ML-r2SCANh gives Zn2SnHfN4 (#31) a static dielectric constant of 11.3.

ML-r2SCAN+rVV10 with HSE06 band edges gives P6_3/mmc Cr2AlC(0001) on a R-3m RbSmS2(0001) substrate (remark: this method failed a lab check; 4f levels left out) an electron barrier of 2.83 eV.

ML-r2SCAN+rVV10 predicts that RhSF (P3m1) (at 300 K) has an isotopically pure lattice thermal conductivity of 36 W/(m K).

ML-r2SCAN+rVV10 predicts that amorphous Cr52P48 oxide (remark: a learned potential made the glass) has a Young's modulus of 53 GPa.

ML-PBE0 predicts that CsSnLaF6 (#107) has an estimated band gap of 5.92 eV.

ML-r2SCAN+rVV10 with HSE06 band edges gives Fm-3m ScSe(100) on Aea2 Si2CN4(100) (remark: this method failed a lab check) an electron barrier of 2.62 eV.

ML-DFT (r2SCAN) gives MoPt2Si3/ZnO(0001) an interface energy of -0.80 J/m².

ML-r2SCAN+U+rVV10 gives Ga2TiCl8 (#78) a bulk modulus of 12.6 GPa.

an ML model of a dielectric-dependent hybrid+SOC predicts that the interface of SrSn0.5Ti0.5O3 with PbTiO3, strained to SrHf0.5Ge0.5O3 (001) (remark: this method failed a lab check) has a hole barrier from the first layer into the second of -1.52 eV.

ML-RPBE predicts that the (001) surface plane of CuSi2 (#62) has an adsorption energy of N by RPBE of -0.13 eV.

ML-DFT (r2SCAN) predicts that Sc7HfMo12O48 (P1) has a formation energy of -2.67 eV/atom.

ML-DFT (r2SCAN) gives Zr3GeBi2O9 (#146) an estimated band gap of 2.10 eV.

an ML model of a dielectric-dependent hybrid+SOC gives the interface of PbZr0.25Ge0.75O3 with KTa0.75Nb0.25O3, strained to La0.5Bi0.5ScO3 (001) (remark: this method failed a lab check) a hole barrier from the first layer into the second of 0.67 eV.

ML-DFT (r2SCAN) gives TiV12Mo6 (P-1) a plasma frequency of 4.19 eV.

ML-r2SCAN+rVV10 gives La4S3Br6 (#15) (at 300 K) an isotopically pure lattice thermal conductivity of 0.68 W/(m K).

ML-DFT (r2SCAN) predicts that Hf3MnCo8 (#160) has a bulk modulus of 179 GPa.

ML-HSE06+SOC predicts that In0.5Al0.5As/Hg0.25Cd0.1875Mg0.5625S on InAs(001) (remark: this method failed a lab check) has an electron barrier from the first layer into the second of -0.10 eV.

ML-r2SCAN with HSE06 band edges predicts that Zr3Au/Ge(001) (remark: this method failed a lab check) has an electron barrier of 0.39 eV.

ML-r2SCAN with hybrid band edges predicts that amorphous Ca0.8La0.2O1.1 on SiGe (remark: a learned potential made the glass; this method failed a lab check) has an electron barrier of 1.60 eV.

an ML model of a dielectric-dependent hybrid+SOC predicts that SrSn0.25Ti0.75O3/KTaO3 on LaAl0.75Ga0.25O3(001) (remark: this method failed a lab check) has an electron barrier from the first layer into the second of -0.21 eV.

ML-DFT (r2SCAN) predicts that Y2MgPtO6 (#14) (at 300 K) has an isotopically pure lattice thermal conductivity of 6.4 W/(m K).

ML-r2SCAN+rVV10 with HSE06 band edges predicts that I-42d CuGaS2(110) on P63mc MgTe(10-10) has a valence offset (film less substrate) of 0.18 eV.

ML-DFT (r2SCAN) gives Zr2Rh/GaAs(001) an interface energy of -0.37 J/m².

ML-DFT (r2SCAN) predicts that an amorphous SiO2/HfO2 gate stack with 75% P–25% Lu oxide dipole layer (remark: a learned potential made the glass; this method failed a lab check; the HfO2 is largely crystalline) has a threshold shift of -0.378 V.